Estimated by a model fitted to DFT

According to ML-predicted HSE06, the first-neighbour pair formed by F occupying one C site and Ta at a site normally held by Si in 4H-SiC (P63mc) (remark: shallow levels aren't counted) has a ε(0/-1) above the valence band maximum of 2.79 eV.